The numbers that follow are not calculations or measurements: all are machine-learned estimates of what the specified method would give. Some random noise has been added.

As for a pair made of a H atom occupying an O lattice site and Li in an interstitial position in rhombohedral LAO (R-3c, No. 167), the binding energy (positive if they attract) (between neutral defects) with estimated HSE06 comes out at 2.5 eV.
The relaxed work of adhesion obtained with estimated r2SCAN+rVV10 for TiN(001) on TaN-terminated Ta2N(11-21) with oxygen at 0.29 monolayer coverage where the two meet (remark: this method has passed no lab check, and failed one on pairs that react) is 1.4 J m⁻².
What does estimated HSE06 give for the pair binding energy (neutral defects, energy cost of separating the pair) of Ni on Zn's site next to interstitial Nb in ZnTe (F-43m)? about 2.7 eV.
Turning to S on O's site next to interstitial Ni in hexagonal La2O3 (P-3m1), the estimated HSE06 binding energy E_b for neutral defects (energy released on pairing) amounts to 0.40 eV.
